Estimates, from a fitted model

The material of interest, CrNiPt, has an ML-estimated rigidity of 99 GPa.